Estimates for ideal, clean interfaces

formula; functional; remark; W_sep [J/m^2]
Pm-3m HfIr3(100) on Pnma BiCuS2(001); surrogate r²SCAN+rVV10; this method failed a lab check: work of separation; 2.6
P6/mmm LaZn5(0001) on P6/mmm ThNi2(0001); surrogate r²SCAN+rVV10; -; 3.6
cubic NbIr3 (100)/cubic YP (100); surrogate r²SCAN+rVV10; -; 3.9
hexagonal ZrNi3 (10-11)/hexagonal CoSn (10-10); surrogate r²SCAN+rVV10; -; 4.2
Fm-3m Rh(111) on P6/mmm YSi2(10-10); surrogate r²SCAN+rVV10; -; 4.3
tetragonal WB (001)/tetragonal CuGaSe2 (110); surrogate r²SCAN+rVV10; this method failed a lab check: work of separation; 1.4
orthorhombic W2C (111)/tetragonal SrO2 (001); surrogate r²SCAN+rVV10; this method failed a lab check: work of separation; 4
tetragonal AlInP2 (100) [zincblende (110)]/cubic Li2S (110); surrogate r²SCAN+rVV10; -; 1.5